Estimates, from a fitted model

# ML-estimated band gap [eV]; ML-estimated volume per atom [Å³]; ML-estimated static dielectric constant
HgCuS2 | 0.94 20.7 17.2
Fe3Li9P8O29 | 2.85 11.08 7.9
GePbS2 | 1.32 23.4 27.7
Si0.8Ge0.2S | 1.90 22.4 9.9
RbInO2 | 3.63 15.44 11.1
MnC2S2As2 | 2.60 20.9 8.5
Mn2IrSr3O9 | 0.71 11.90 24.7
Pr2CaS4 | 2.57 23.0 19.8
H4I2O2Sr [C2/c] | 4.93 17.95 7.8
BaTiCoSbS6 | 0.95 22.2 32.3
Tc2Y2O7 | 1.25 12.06 19.3
Nd0.4Sm1.6O3 [I-43d] | 4.79 15.62 19.1
Mg0.9Ga1.1O3 | 5.36 9.94 10.3
cubic InSb0.99N0.01 [F-43m, No. 216] | 0.12 33.9 16.8
Sb2S1.3Se1.7 | 1.32 25.8 82
YbNaAs2O6 | 3.17 13.88 9.3
AlAs0.4Sb0.6 | 1.65 26.2 11.3
Cd2BiV0.9Nb0.1O6 | 2.75 14.13 15.9
monoclinic Al4BaO7 [Pc, No. 7] | 6.30 13.36 10.5
cubic Ru0.75Cr0.25Te1.96 [Pa-3, No. 205] | 0.06 22.9 21.7
Li0.27Na0.73AsSe2 | 1.70 24.8 16.8
C2S0.8O0.2N2 | 3.60 16.39 4.28
orthorhombic BaCs0.5GdRb0.5Se3 [Cmcm, No. 63] | 2.97 33.3 12.1
SnAgY3Se7 | 1.69 24.5 16.1
Li1.98Na0.02TiO3 | 3.77 8.87 31.9
NdKGeS4 | 3.16 25.9 11.4
HgHoCsSe3 | 2.47 30.6 13.7
RbK2I2Br3 | 2.81 40.4 6.3
Li0.95Mg0.05Ge1.96B0.04N3 | 3.91 11.20 9.4
orthorhombic Ca1.96Mg0.04GeO4 [Pnma, No. 62] | 5.48 14.44 7.9
K0.15Cs0.85O1.87 | 2.01 23.8 6.5
Zn0.7Mg0.3Fe2O4 | 1.94 10.64 14.7